Neural-network predictions for materials that may not exist.

formula, space group, method, remark, highest Γ-point phonon frequency [1/cm]
monoclinic Na2HgGe2S6, "Cc, monoclinic", ML-r2SCAN, without LO-TO splitting, 424
rhombohedral dipotassium ditelluride (KTe), "R-3m, rhombohedral", ML-r²SCAN+rVV10, without LO-TO splitting, 166
orthorhombic Pb2ZnTi2O7, "Fddd, orthorhombic", ML-r2SCAN, without LO-TO splitting, 817
hexagonal Co5Ge2, "P6/mmm, hexagonal", ML-r2SCAN, without LO-TO splitting, 302
monoclinic yttrium manganite (YMnO3), "P2_1/m, monoclinic", ML-r²SCAN+U, without LO-TO splitting, 691
InSrAsS, P3m1, ML-r²SCAN+rVV10, without LO-TO splitting, 292
orthorhombic Na2SiSe3, "Cmc2_1, orthorhombic", ML-r²SCAN+rVV10, without LO-TO splitting, 466
K3Ta3TiB6O20, Cmc21, ML-r2SCAN, without LO-TO splitting, 1446
monoclinic Si3Se2S4, "Cm, monoclinic", ML-r²SCAN+rVV10, without LO-TO splitting, 602
SrNiO3, C2/c, ML-r²SCAN+U, without LO-TO splitting, 696
Ti3Cu4Sb2, P-62m, ML-r2SCAN, without LO-TO splitting, 267
monoclinic FeAlF5, "C2/c, monoclinic", ML-r²SCAN+U, without LO-TO splitting, 690
Li2CH2, R-3, ML-r2SCAN, without LO-TO splitting, 2752
Bi2MoO6, C2/c, ML-r2SCAN, without LO-TO splitting, 897
monoclinic ordered Hf0.5Ti0.5O2, "P2_1/c, monoclinic", ML-r²SCAN+U, without LO-TO splitting, 820
orthorhombic Ca4AsNS, "C222_1, orthorhombic", ML-r2SCAN, without LO-TO splitting, 487
MnCd2Fe3Se6, P-4m2, ML-r²SCAN+rVV10, without LO-TO splitting, 255
monoclinic LiSrLaTeO6, "Pc, monoclinic", ML-r2SCAN, without LO-TO splitting, 712
BaBiVO5, C2/c, ML-r2SCAN, without LO-TO splitting, 873
monoclinic TiTeS, "P2_1/m, monoclinic", ML-r²SCAN+rVV10, without LO-TO splitting, 351
hexagonal Sr3ScIn2Ga6P8, "P6_3/mmc, hexagonal", ML-r2SCAN, without LO-TO splitting, 346
triclinic As2IrPdRhS7, "P-1, triclinic", ML-r²SCAN+rVV10, without LO-TO splitting, 419
monoclinic Cd2ZnI6, "P2_1/c, monoclinic", ML-r²SCAN+rVV10, without LO-TO splitting, 190
hexagonal Na4Zr3Se6S2, "P6_3mc, hexagonal", ML-r2SCAN, without LO-TO splitting, 325